{"formula": "AlP/Al0.8125Ga0.1875As0.8125P0.1875 interface, strained to GaP (110)", "xc": "ML-HSE06+SOC", "remark": "this method failed a lab check", "hole barrier from the first layer into the second [eV]": -0.77}
{"formula": "InAs0.9375Sb0.0625/In0.0625Al0.9375As0.3125Sb0.6875 interface, strained to CdSe0.1875Te0.8125 (001)", "xc": "ML-HSE06+SOC", "remark": "this method failed a lab check", "hole barrier from the first layer into the second [eV]": -0.01}
{"formula": "Mg0.375Cd0.125Zn0.5O/ZnO interface, strained to AlN (10−10)", "xc": "ML-HSE06+SOC", "remark": "this method failed a lab check", "hole barrier from the first layer into the second [eV]": -0.35}
{"formula": "Al0.5625Ga0.4375Sb/InAs interface, strained to InP (001)", "xc": "ML-HSE06+SOC", "remark": "this method failed a lab check", "hole barrier from the first layer into the second [eV]": 0.50}
{"formula": "Al0.0625Ga0.9375Sb/AlAs0.0625Sb0.9375 interface, strained to GaSb (001)", "xc": "ML-HSE06+SOC", "remark": "this method failed a lab check", "hole barrier from the first layer into the second [eV]": 0.46}
{"formula": "In0.5Al0.5Sb/Al0.5Ga0.5Sb interface, strained to In0.375Al0.625As (001)", "xc": "ML-HSE06+SOC", "remark": "this method failed a lab check", "hole barrier from the first layer into the second [eV]": 0.16}
{"formula": "GaSb/Al0.8125Ga0.1875Sb interface, strained to InAs (001)", "xc": "ML-HSE06+SOC", "remark": "this method failed a lab check", "hole barrier from the first layer into the second [eV]": 0.36}
{"formula": "In0.3125Ga0.6875N/In0.125Al0.1875Ga0.6875N interface, strained to AlN (0001)", "xc": "ML-HSE06+SOC", "remark": "this method failed a lab check", "hole barrier from the first layer into the second [eV]": 0.37}
{"formula": "InAs0.9375Sb0.0625/In0.625Al0.375As0.75P0.25 interface, strained to InP (110)", "xc": "ML-HSE06+SOC", "remark": "this method failed a lab check", "hole barrier from the first layer into the second [eV]": 0.57}
{"formula": "MgSe0.8125Te0.1875/In0.125Al0.875As0.25Sb0.75 on In0.25Ga0.75As(001)", "xc": "ML-HSE06+SOC", "remark": "this method failed a lab check", "hole barrier from the first layer into the second [eV]": -1.81}
{"formula": "Al0.125Ga0.875As0.5P0.5/GaP on GaAs(001)", "xc": "ML-HSE06+SOC", "remark": "this method failed a lab check", "hole barrier from the first layer into the second [eV]": 0.06}
{"formula": "CdS0.1875Te0.8125/Hg0.25Cd0.75Te interface, strained to Zn0.1875Cd0.8125Te (001)", "xc": "ML-HSE06+SOC", "remark": "this method failed a lab check", "hole barrier from the first layer into the second [eV]": -0.24}